crystal & symmetry & case & functional & remark & result \\
\hline
Si$_{15}$GeH$_{64}$ & P1 & (10$\bar{1}$) surface plane & ML-r2SCAN+rVV10 & - & specific surface energy 0.07 J/m^2 \\
Sn(100) on Ti2N(101) (anti-rutile structure) & - & - & ML-r2SCAN+rVV10 & this method failed a lab check & interface separation energy 2.40 J/m^2 \\
In$_7$As$_{35}$Se$_{58}$ glass & - & - & ML-r2SCAN+rVV10 & a learned potential made the glass & material density 4.63 g/cm³ \\
ZrSiN$_4$O$_{14}$ & C2/c & - & ML-r2SCAN+U & - & shear modulus G 11.7 GPa \\
InMg$_5$TbCa$_2$Sr$_2$ & P2 & - & ML-r2SCAN & - & enthalpy of formation -0.14 eV/atom \\
Ge$_9$Sb$_{34}$Te$_{57}$ glass & - & - & ML-r2SCAN with HSE06's shift & a learned potential made the glass; this method failed a lab check & predicted optical band gap E$_g$ from the Tauc plot 0.63 eV \\
Bi2BOsS3O4 & P-3m1 & - & ML-r2SCAN & - & enthalpy of formation -1.15 eV/atom \\
Pb$_3$Ta on SiO$_2$ & - & - & ML-r2SCAN & a learned potential made the glass; this method failed a lab check & gate electrode EWF 4.01 eV \\
CaMgC$_2$O$_6$(10$\bar{1}$4) with a BaF$_2$(110) overlayer & - & - & ML-r2SCAN+rVV10 & this method failed a lab check & work of separation per unit area 0.61 J/m^2 \\
Ga3Bi9O10F16 & Cmcm & (130) surface, from the bulk band edges & ML-HSE06 & - & IP 7.15 eV \\
Au$_2$Ir$_2$Ba$_2$B & C2/m & - & ML-r2SCAN & - & predicted VBM–CBM gap 0.00 eV \\
BeB$_2$N$_2$ & R$\bar{3}$m & - & ML-GW (G0W0 from r2SCAN) & - & predicted VBM–CBM gap 3.18 eV \\
Dy$_3$NdK$_4$Te$_8$ & R$\bar{3}$m & neutral Nd vacancy, Nd-rich & ML-r2SCAN+rVV10 & - & formation energy E$_f$ 7.45 eV \\
InSi$_3$ on Al$_2$O$_3$ & - & - & ML-r2SCAN & a learned potential made the glass; this method failed a lab check & gate electrode EWF 4.12 eV \\
InP(110) with a LaBi(100) overlayer & - & - & ML-r2SCAN+rVV10 & this method failed a lab check & work of separation per unit area 0.68 J/m^2 \\
RhRu$_2$Y$_3$ & P4/mmm & - & ML-r2SCAN & - & predicted VBM–CBM gap 0.00 eV \\
Ge$_{41}$Sb$_{11}$Se$_{34}$S$_{14}$ glass & - & - & ML-r2SCAN+D3 & a learned potential made the glass & form. energy -0.10 eV/atom \\
Cd$_4$Sb$_3$As & Cmc2$_1$ & As vacancy & ML-HSE06 & further charges may be stable & (0/-1) defect level above the top of the valence band 0.35 eV \\
CuAlS$_2$(101) with a Ba$_4$As$_2$O(001) overlayer & - & - & ML-r2SCAN+rVV10 with HSE06 band edges & - & valence band discontinuity ΔE$_v$ (positive if higher in Ba$_4$As$_2$O) 1.51 eV \\
PtSe$_2$ monolayer on a Sb(01$\bar{1}$2) electrode & - & - & ML-r2SCAN+rVV10 with HSE06 band edges & this method failed a lab check & Schottky barrier height for electrons 0.59 eV \\
Nb2Mn3 & I4/mmm & (110) surface & ML-r2SCAN & - & specific surface energy 2.02 J/m^2 \\
double perovskite ScSr$_2$SbO$_6$ & P2$_1$/c & - & ML-r2SCAN, quasi-harmonic to first order & - & mean linear thermal expansion coefficient at 300 K from r2SCAN 7.9 ×10⁻⁶ K⁻¹ \\
Zn$_4$CdTe$_5$ & I$\bar{4}$m2 & Te-on-Cd antisite & ML-r2SCAN with HSE06 band edges & further charges may be stable & (+1/0) defect level above the top of the valence band 0.42 eV \\
RhSi contact to β-Ga$_2$O$_3$(100) & - & - & ML-r2SCAN with HSE06 band edges & this method failed a lab check & Schottky barrier height for electrons 0.43 eV \\